A fitted model's guesses (not simulated directly):

Q: What does an ML model of the study of adsorption in HSE06 (starting from r2SCAN's structures) give for a (010)-oriented surface of Cr4AsP3 (Pmm2)?
A: The adsorption energy of CO by HSE06 is -1.36 eV.

Q: What does ML-RPBE give for a (0001)-oriented surface of Ga4Ir2Co3Si2 (P-3m1)?
A: The adsorption energy of H by RPBE is -0.38 eV.

Task: estimate the ML model of the study of adsorption in HSE06+D4 (starting from r2SCAN's structures) result for a (12-31)-oriented surface of W2Si3As3S4 (P-6).
Answer: adsorption energy of NH3 by HSE06+D4 -1.63 eV

Task: estimate the ML-r2SCAN result for a (118)-oriented surface of Mg2HfGe (I4/mmm).
Answer: adsorption energy of O by r2SCAN -2.66 eV

Q: What does ML-RPBE give for a (211)-oriented surface of RuSrEu2O6 (P2_1/c)?
A: The adsorption energy of Cl by RPBE is -1.18 eV.

Q: What does an ML model of the study of adsorption in HSE06+D4 (starting from r2SCAN's structures) give for the (101) surface of MgZnGe (Pnma)?
A: The adsorption energy of O by HSE06+D4 is -0.91 eV.

Q: What does ML-r2SCAN give for a (105)-oriented surface of Ga2Ag5Ca (Immm)?
A: The adsorption energy of H by r2SCAN is -0.16 eV.

Task: estimate the ML-r2SCAN result for the (01-12) surface of YZr4Ru5 (R-3m).
Answer: adsorption energy of F by r2SCAN -2.56 eV